Example 2.3. GaO has an ML-estimated ionization energy of 6.74 electron volts.